## NbAs (101) (I4_1md)/Bi12SiO20 (110) (I23) interface
ML-r2SCAN+rVV10 results
remark: this method failed a lab check
separation work: 1.7 J/m²

## V2B3 (010) (Cmcm)/CaCrO4 (100) (I4_1/amd) interface
ML-r2SCAN+rVV10 results
remark: this method failed a lab check
separation work: 2.6 J/m²